# Machine-learning estimates for possibly hypothetical materials

TaBeSi (P63/mmc) was studied in ML-r²SCAN, where its plasma frequency equals 5.85 eV.
Mn3ZnAg4 (P21/m) was studied in ML-r²SCAN, where its plasma frequency equals 4.27 eV.
Yb2Mo3Mn9 (Cmcm) was studied in ML-r²SCAN, where its plasma frequency equals 1.41 eV.
Zr4NiGa3 (Pmm2) was studied in ML-r²SCAN, where its plasma frequency equals 3.11 eV.
Within ML-r²SCAN, La4In3Sn4Au3 (P-4) is found to have a plasma frequency of 2.00 eV.
Within ML-r2SCAN+rVV10, AuFeSe (P2/c) is found to have a plasma frequency of 1.67 eV.
Ag4ZnGa5 (Pbam) was studied in ML-r²SCAN, where its plasma frequency equals 6.98 eV.
Within ML-r²SCAN, BaThLa2In4 (R-3m) is found to have a plasma frequency of 3.09 eV.
Within ML-r²SCAN, SrCu2Be (R-3m) is found to have a plasma frequency of 5.70 eV.
Sr6Y4Zn15Ga19 (Imma) was studied in ML-r²SCAN, where its plasma frequency equals 3.31 eV.
ScTiSnN (P-3m1) was studied in ML-r²SCAN, where its plasma frequency equals 4.11 eV.
Within ML-r2SCAN+rVV10, Cd4Bi3Sb4P (Pbam) is found to have a plasma frequency of 1.22 eV.
Within ML-r²SCAN, P2Ni2In3 (Cmmm) is found to have a plasma frequency of 4.65 eV.
Within ML-r²SCAN, LaMgZnCuSn4 (I-4m2) is found to have a plasma frequency of 3.72 eV.
Within ML-r²SCAN, Sr2ZnBiO6 (P21/c) is found to have a plasma frequency of 1.58 eV.
Within ML-r²SCAN, Fe4Ga3Si (P4/mmm) is found to have a plasma frequency of 3.00 eV.
La3Ni2Ru2Ga4 (P-3m1) was studied in ML-r²SCAN, where its plasma frequency equals 3.12 eV.
Ni2SnBi (Pmmn) was studied in ML-r²SCAN, where its plasma frequency equals 5.50 eV.
Within ML-r2SCAN+U, La4Mg2Ni11Pt2O25 (P-6m2) is found to have a plasma frequency of 0.99 eV.
Zr14Al3In2SnRh9 (Pm) was studied in ML-r²SCAN, where its plasma frequency equals 2.08 eV.
Within ML-r²SCAN, PdRhTe4 (P21/c) is found to have a plasma frequency of 3.39 eV.
La8AgAl2 (C2/m) was studied in ML-r²SCAN, where its plasma frequency equals 2.25 eV.
MoAuPd (I4mm) was studied in ML-r²SCAN, where its plasma frequency equals 5.89 eV.
Within ML-r²SCAN, Sr2FeCe3Sb4 (C2) is found to have a plasma frequency of 0.65 eV.
Ra5N3 (C2/m) was studied in ML-r²SCAN, where its plasma frequency equals 1.23 eV.
Within ML-r²SCAN, Cu4Ni3Al16 (P4/mmm) is found to have a plasma frequency of 4.87 eV.
Within ML-r²SCAN, TiRuRhSb (I-4m2) is found to have a plasma frequency of 2.28 eV.
SrSe6Sn2 (P4/mmm) was studied in ML-r²SCAN, where its plasma frequency equals 3.35 eV.
CaPd2Al2 (P4/nmm) was studied in ML-r²SCAN, where its plasma frequency equals 5.18 eV.
Within ML-r²SCAN, CaNb3O8 (Cm) is found to have a plasma frequency of 1.28 eV.
SrCo2Al9 (P6/mmm) was studied in ML-r²SCAN, where its plasma frequency equals 3.40 eV.
Within ML-r²SCAN, Eu3Ca4Mg (P4/mmm) is found to have a plasma frequency of 1.98 eV.